Machine-learning estimates, not calculations

orthorhombic IrSi (101)/cubic ScNiBi (110) junction; ML-estimated r2SCAN+rVV10 (remark: this method failed a lab check: work of separation); interface separation energy: 2.53 J m⁻²
cubic Ta3Al2C (110)/AlB2-type YSi2 (11-20) junction; ML-estimated r2SCAN+rVV10; interface separation energy: 2.87 J m⁻²
hexagonal Pt2B (0001)/cubic HfO2 (111) junction; ML-estimated r2SCAN+rVV10 (remark: this method failed a lab check: work of separation); interface separation energy: 1.19 J m⁻²
cubic V3Ge (110)/tetragonal MoO2 (100) junction; ML-estimated r2SCAN+rVV10; interface separation energy: 3.77 J m⁻²
A15 Nb3Te (110)/monoclinic Hf2Te (001) junction; ML-estimated r2SCAN+rVV10; interface separation energy: 2.56 J m⁻²
ferroelectric orthorhombic HfO2 (100)/cubic SrO (100) junction; ML-estimated r2SCAN+rVV10; interface separation energy: 1.56 J m⁻²
Ca(001) on ThO2(111) (fluorite structure); ML-estimated r2SCAN+rVV10 (remark: this method failed a lab check: a work of adhesion's change between two substrates); work of interfacial separation per unit area: 0.95 J m⁻²
tetragonal Ba2Nb5O9 (001)/cubic LaS (100) junction; ML-estimated r2SCAN+rVV10; interface separation energy: 2.13 J m⁻²
P42/mnm TiO2(100) on P3121 BiPO4(10-10); ML-estimated r2SCAN+rVV10; interface separation energy: 0.56 J m⁻²
P6422 TaSi2(0001) on Pnnm CrB4(001); ML-estimated r2SCAN+rVV10; interface separation energy: 4.11 J m⁻²
cubic HfRu (111)/rhombohedral YOF (01-12) junction; ML-estimated r2SCAN+rVV10 (remark: this method failed a lab check: work of separation); interface separation energy: 1.57 J m⁻²
hexagonal La (0001)/tetragonal HgCdTe2 (112) [zincblende (110)] junction; ML-estimated r2SCAN+rVV10 (remark: this method failed a lab check: work of separation); interface separation energy: 1.92 J m⁻²
tetragonal KAlF4 (102)/SnSe (100) [Pnma] junction; ML-estimated r2SCAN+rVV10; interface separation energy: 0.2 J m⁻²
hexagonal V2AlC (0001)/rhombohedral RbTbSe2 (11-20) junction; ML-estimated r2SCAN+rVV10 (remark: this method failed a lab check: work of separation); interface separation energy: 1.83 J m⁻²
cubic TaIr3 (110)/cubic K2Se (111) junction; ML-estimated r2SCAN+rVV10 (remark: this method failed a lab check: work of separation); interface separation energy: 0.87 J m⁻²
fcc Cu (110)/hcp Lu (0001) junction; ML-estimated r2SCAN+rVV10; interface separation energy: 3.36 J m⁻²
D03 Fe3Al (100)/fcc Pb (100) junction; ML-estimated r2SCAN+rVV10; interface separation energy: 1.98 J m⁻²
rutile IrO2 (110)/tetragonal Rb2CaH4 (001) junction; ML-estimated r2SCAN+rVV10 (remark: this method failed a lab check: work of separation); interface separation energy: 0.66 J m⁻²
tetragonal Nb5Te4 (110)/rutile IrO2 (110) junction; ML-estimated r2SCAN+rVV10; interface separation energy: 1.92 J m⁻²
hexagonal Pd2Ge (10-10)/MoSi2-type TaNi2 (001) junction; ML-estimated r2SCAN+rVV10; interface separation energy: 3.73 J m⁻²
hexagonal MgB2 (10-10)/delafossite PtCoO2 (01-12) junction; ML-estimated r2SCAN+rVV10; interface separation energy: 3.2 J m⁻²
I41/amd TaBO4(100) on P-3m1 SrMg2N2(0001); ML-estimated r2SCAN+rVV10; interface separation energy: 1.57 J m⁻²
B2 HoRh (100)/hexagonal Pt2Si3 (0001) junction; ML-estimated r2SCAN+rVV10; interface separation energy: 4.34 J m⁻²
I4/mmm NbGa3(001) on P63/mmc Nd(0001); ML-estimated r2SCAN+rVV10; interface separation energy: 2.71 J m⁻²
hexagonal ZrB2 (10-11)/cubic TaN (100) junction; ML-estimated r2SCAN+rVV10; interface separation energy: 3.13 J m⁻²
δ-ZnCl2 (010)/trigonal BaZnO2 (01-12) junction; ML-estimated r2SCAN+rVV10; interface separation energy: 1.23 J m⁻²
L12 ScRh3 (111)/hexagonal SrAg5 (0001) junction; ML-estimated r2SCAN+rVV10; interface separation energy: 2.77 J m⁻²
bcc Cr (111)/fcc Al (100) junction; ML-estimated r2SCAN+rVV10; interface separation energy: 3.39 J m⁻²
tetragonal TiAl (001)/tetragonal Si3Ge (210) [diamond structure (310)] junction; ML-estimated r2SCAN+rVV10 (remark: this method failed a lab check: work of separation); interface separation energy: 3.81 J m⁻²
rhombohedral PdCoO2 (01-15)/layered LiNbO2 (0001) junction; ML-estimated r2SCAN+rVV10 (remark: this method failed a lab check: work of separation); interface separation energy: 1.96 J m⁻²
orthorhombic SrSi6N8 (010)/rhombohedral RbDyO2 (10-14) junction; ML-estimated r2SCAN+rVV10; interface separation energy: 1.38 J m⁻²
tetragonal CuAl2 (110)/orthorhombic FeSe2 (001) junction; ML-estimated r2SCAN+rVV10 (remark: this method failed a lab check: work of separation); interface separation energy: 1.91 J m⁻²